According to ML-HSE06, a Mg-on-In antisite (Mg_In) in Mg2In2O5 (C2/m) (remark: further charges may be stable) has a transition level above valence band (0/-1) of 0.75 eV. According to ML-r²SCAN with HSE06 band edges, Mo incorporated on the As sublattice (Mo_As) in CuGeAsS (R3m) (remark: further charges may be stable) has a transition level above valence band (0/-1) of 0.34 eV. According to ML-r²SCAN with HSE06 band edges, Br incorporated on the Se sublattice (Br_Se) in ordered Mg0.4Zn0.6Se0.2S0.8 (I-4m2) (remark: further charges may be stable) has a transition level above valence band (0/-1) of 3.48 eV. According to ML-HSE06, an Y-site vacancy (V_Y) in CaYAgTe2Se (Cmcm) (remark: further charges may be stable) has a transition level above valence band (0/-1) of 0.18 eV. At the ML-r²SCAN+rVV10 with HSE06 band edges level, an As-site vacancy (V_As) in CsSi2AsH4C4O3 (P2_1) (remark: further charges may be stable) shows a transition level above valence band (0/-1) of 2.66 eV. At the ML-r²SCAN with HSE06 band edges level, In on Sn's site in BeSnP2 (I-42d) (remark: further charges may be stable) shows a transition level above valence band (0/-1) of 0.04 eV. At the ML-HSE06 level, Li incorporated on the Ca sublattice (Li_Ca) in Ca2SiO4 (I4/mmm) (remark: further charges may be stable) shows a transition level above valence band (0/-1) of 0.40 eV. At the ML-HSE06 level, P incorporated on the Si sublattice (P_Si) in Si(SeO3)2 (P2_1/c) (remark: further charges may be stable) shows a transition level above valence band (0/-1) of 4.51 eV. At the ML-PBE0 level, an O-site vacancy (V_O) in SiGe2O6 (P2_1) (remark: further charges may be stable) shows a transition level above valence band (0/-1) of 6.51 eV. At the ML-HSE06 level, Si incorporated on the P sublattice (Si_P) in CaIn2P2 (P6_3/mmc) (remark: further charges may be stable) shows a transition level above valence band (0/-1) of 0.01 eV. At the ML-DD-RSH-CAM level, a F-site vacancy (V_F) in LuIrF6 (R-3) (remark: further charges may be stable) shows a transition level above valence band (0/-1) of 4.99 eV. According to ML-r²SCAN with HSE06 band edges, O on Ge's site in Hf2ZrGe9O24 (Pmmm) (remark: further charges may be stable) has a transition level above valence band (0/-1) of 2.12 eV. According to ML-r²SCAN+rVV10 with HSE06 band edges, Mg on Al's site in In7AlAs8 (F-43m) (remark: further charges may be stable) has a transition level above valence band (0/-1) of 0.03 eV. At the ML-r²SCAN with HSE06 band edges level, N incorporated on the O sublattice (N_O) in BaSr2O3 (P-3m1) (remark: further charges may be stable) shows a transition level above valence band (0/-1) of 2.49 eV. According to ML-HSE06, Mg incorporated on the Y sublattice (Mg_Y) in YScO3 (Pnma) (remark: further charges may be stable) has a transition level above valence band (0/-1) of 0.60 eV. At the ML-DD-RSH-CAM level, an O-site vacancy (V_O) in BeBPSO8 (P2) (remark: further charges may be stable) shows a transition level above valence band (0/-1) of 8.83 eV.